At the ML-HSE06+SOC level, the interface of MgS$_{0.4375}$Te$_{0.5625}$ with GaAs$_{0.125}$Sb$_{0.875}$, pseudomorphic on AlAs$_{0.3125}$Sb$_{0.6875}$(001) shows a predicted band gap E$_g$ of the second layer of 0.60 eV.

According to ML-HSE06+SOC, the interface of Hg$_{0.5625}$Zn$_{0.4375}$Se with Cd$_{0.6875}$Mg$_{0.3125}$Se, pseudomorphic on Zn$_{0.125}$Cd$_{0.875}$Se(001) has a predicted band gap E$_g$ of the second layer of 2.0 eV.

According to ML-HSE06+SOC, the interface of GaAs$_{0.0625}$Sb$_{0.9375}$ with GaAs$_{0.3125}$Sb$_{0.6875}$, pseudomorphic on InP(001) has a predicted band gap E$_g$ of the second layer of 0.62 eV.

According to ML-HSE06+SOC, the interface of In$_{0.3125}$Al$_{0.6875}$As$_{0.4375}$Sb$_{0.5625}$ with In$_{0.6875}$Al$_{0.3125}$As, pseudomorphic on InAs(110) has a predicted band gap E$_g$ of the second layer of 0.7 eV.

According to ML-HSE06+SOC, the interface of AlAs with AlP$_{0.625}$Sb$_{0.375}$, pseudomorphic on Si$_{0.375}$Ge$_{0.625}$(001) has a predicted band gap E$_g$ of the second layer of 1.2 eV.

According to ML-HSE06+SOC, the interface of Al$_{0.5}$Ga$_{0.5}$N with In$_{0.125}$Al$_{0.875}$N, pseudomorphic on GaN(0001) has a predicted band gap E$_g$ of the second layer of 4.3 eV.

According to ML-HSE06+SOC, In0.625Ga0.375As/In0.6875Al0.3125P on InP(001) has a predicted band gap E$_g$ of the second layer of 1.8 eV.

At the ML-HSE06+SOC level, the interface of In$_{0.8125}$Ga$_{0.1875}$As with In$_{0.0625}$Al$_{0.9375}$As$_{0.9375}$Sb$_{0.0625}$, pseudomorphic on In$_{0.5}$Al$_{0.5}$P(001) shows a predicted band gap E$_g$ of the second layer of 1.8 eV.

At the ML-HSE06+SOC level, the interface of InAs$_{0.125}$P$_{0.4375}$Sb$_{0.4375}$ with AlAs$_{0.375}$Sb$_{0.625}$, pseudomorphic on In$_{0.25}$Ga$_{0.75}$As(001) shows a predicted band gap E$_g$ of the second layer of 1.2 eV.

At the ML-HSE06+SOC level, In0.625Ga0.375As0.25P0.75/Al0.875Ga0.125As on Ge(110) shows a predicted band gap E$_g$ of the second layer of 1.9 eV.

At the ML-HSE06+SOC level, the interface of In$_{0.1875}$Al$_{0.125}$Ga$_{0.6875}$As with In$_{0.875}$Ga$_{0.125}$P, pseudomorphic on InAs$_{0.625}$Sb$_{0.375}$(001) shows a predicted band gap E$_g$ of the second layer of 0.50 eV.

At the ML-HSE06+SOC level, the interface of AlSb with In$_{0.25}$Al$_{0.5625}$Ga$_{0.1875}$As$_{0.25}$Sb$_{0.75}$, pseudomorphic on GaSb(001) shows a predicted band gap E$_g$ of the second layer of 1.1 eV.

At the ML-HSE06+SOC level, the interface of GaP with In$_{0.125}$Al$_{0.125}$Ga$_{0.75}$As$_{0.875}$Sb$_{0.125}$, pseudomorphic on In$_{0.1875}$Al$_{0.8125}$P(001) shows a predicted band gap E$_g$ of the second layer of 1.1 eV.

According to ML-HSE06+SOC, the interface of Al$_{0.0625}$Ga$_{0.9375}$Sb with In$_{0.875}$Al$_{0.125}$As$_{0.9375}$Sb$_{0.0625}$, pseudomorphic on GaSb(001) has a predicted band gap E$_g$ of the second layer of 0.40 eV.

According to ML-HSE06+SOC, the interface of Al$_{0.375}$Ga$_{0.625}$As with Ge, pseudomorphic on GaAs(001) has a predicted band gap E$_g$ of the second layer of 0.7 eV.

At the ML-HSE06+SOC level, the interface of In$_{0.5}$Ga$_{0.5}$P with Zn$_{0.9375}$Mg$_{0.0625}$S$_{0.3125}$Se$_{0.6875}$, pseudomorphic on InP(001) shows a predicted band gap E$_g$ of the second layer of 2.0 eV.

At the ML-HSE06+SOC level, the interface of Al$_{0.4375}$Ga$_{0.5625}$N with In$_{0.3125}$Al$_{0.6875}$N, pseudomorphic on Al$_{0.5}$Ga$_{0.5}$N(0001) shows a predicted band gap E$_g$ of the second layer of 2.9 eV.

At the ML-HSE06+SOC level, the interface of Si$_{0.25}$Ge$_{0.75}$ with Si$_{0.03125}$Ge$_{0.96875}$, pseudomorphic on Si$_{0.25}$Ge$_{0.75}$(001) shows a predicted band gap E$_g$ of the second layer of 0.7 eV.

At the ML-HSE06+SOC level, the interface of In$_{0.1875}$Ga$_{0.8125}$Sb with Al$_{0.625}$Ga$_{0.375}$Sb, pseudomorphic on GaSb(001) shows a predicted band gap E$_g$ of the second layer of 1.3 eV.

According to ML-HSE06+SOC, the interface of In$_{0.3125}$Ga$_{0.6875}$As with Al$_{0.5625}$Ga$_{0.4375}$As, pseudomorphic on InP(001) has a predicted band gap E$_g$ of the second layer of 1.5 eV.

At the ML-HSE06+SOC level, the interface of In$_{0.125}$Al$_{0.3125}$Ga$_{0.5625}$As$_{0.375}$P$_{0.625}$ with In$_{0.25}$Al$_{0.75}$As$_{0.375}$P$_{0.625}$, pseudomorphic on GaAs(001) shows a predicted band gap E$_g$ of the second layer of 2.0 eV.

According to ML-HSE06+SOC, MgTe/CdS0.1875Te0.8125 on Zn0.0625Mg0.9375Te(001) has a predicted band gap E$_g$ of the second layer of 1.2 eV.

According to ML-HSE06+SOC, the interface of GaAs$_{0.1875}$Sb$_{0.8125}$ with AlAs$_{0.8125}$Sb$_{0.1875}$, pseudomorphic on In$_{0.375}$Al$_{0.625}$As(001) has a predicted band gap E$_g$ of the second layer of 1.6 eV.

According to ML-HSE06+SOC, the interface of In$_{0.75}$Al$_{0.25}$P with Al$_{0.125}$Ga$_{0.875}$As$_{0.8125}$P$_{0.1875}$, pseudomorphic on GaAs(001) has a predicted band gap E$_g$ of the second layer of 1.6 eV.